ML-HSE predicts that the (100) surface of Ga2F3 (C2/m) (from the bulk band edges) has an ionisation energy of 5.87 eV.
ML-r2SCAN+rVV10 predicts that KAc3Ge6H20C18O32(1-10) surface (P-1) (from the bulk band edges) has an ionisation energy of 6.68 eV.
ML-r2SCAN+U gives La1 Ni1 O6 Sr3(001) surface (C2/c) (from the bulk band edges) an ionisation energy of 4.13 eV.
ML-HSE gives the (100) surface of Dy3Cu3Sb4 (I-43d) (from the bulk band edges) (remark: 4f levels left out) an ionisation energy of 4.23 eV.
ML-HSE gives indium orthotantalate(100) surface (Cmc21) (from the bulk band edges) an ionisation energy of 8.13 eV.
ML-HSE gives Fe2 Ni3 O6(010) surface (Pnnm) (from the bulk band edges) an ionisation energy of 6.36 eV.
ML-r2SCAN+rVV10 predicts that K2Mg(GeO3)2·4H2O(100) surface (P21/c) (from the bulk band edges) has an ionisation energy of 6.22 eV.
ML-HSE gives Ba3 O8 Sn2(01-12) surface (R-3m) (from the bulk band edges) an ionisation energy of 6.01 eV.
ML-HSE gives the (010) surface of PbBeSiO4 (Cm) (from the bulk band edges) an ionisation energy of 7.61 eV.
ML-r²SCAN predicts that ordered Al0.5In0.5GaO3(010) surface (Pbam) (from the bulk band edges) has an ionisation energy of 7.75 eV.
ML-HSE predicts that Cu2 Ge1 S2 Se2 Zn1(100) surface (Fmm2) (from the bulk band edges) has an ionisation energy of 5.93 eV.
ML-HSE gives the (100) surface of Cs2LaInO4 (P2/m) (from the bulk band edges) an ionisation energy of 2.86 eV.
ML-HSE gives Ba1 Cs2 Se4 U1(001) surface (P2/m) (from the bulk band edges) an ionisation energy of 2.42 eV.
ML-HSE predicts that the (100) surface of MnTeF2 (P21/c) (from the bulk band edges) has an ionisation energy of 5.46 eV.
ML-r²SCAN gives Ga2 O7 Pt2(10-1) surface (P2/m) (from the bulk band edges) an ionisation energy of 6.77 eV.
ML-r²SCAN predicts that Li1 N7 P4(110) surface (Pmn21) (from the bulk band edges) has an ionisation energy of 6.72 eV.
ML-r²SCAN predicts that lanthanum oxide fluoride(0001) surface (R-3m) (from the bulk band edges) has an ionisation energy of 6.01 eV.
ML-HSE predicts that Ag1 La1 O4 Ti1(112) surface (P4/nmm) (from the bulk band edges) has an ionisation energy of 6.25 eV.
ML-HSE predicts that the (001) surface of BaSr2As2S6 (Cc) (from the bulk band edges) has an ionisation energy of 5.29 eV.
ML-HSE gives Ca1 Na4 P2(10-11) surface (R-3m) (from the bulk band edges) an ionisation energy of 2.84 eV.
ML-r²SCAN gives the (112) surface of BaCoO2Cl (Cmcm) (from the bulk band edges) an ionisation energy of 5.09 eV.
ML-HSE gives Co1 O6 Pb2 Te1(331) surface (Fm-3m) (from the bulk band edges) an ionisation energy of 6.42 eV.
ML-r²SCAN predicts that calcium yttrium aluminate(011) surface (P212121) (from the bulk band edges) has an ionisation energy of 5.54 eV.
ML-HSE predicts that cubic double perovskite strontium magnesium molybdenum oxide(111) surface (from the bulk band edges) has an ionisation energy of 4.94 eV.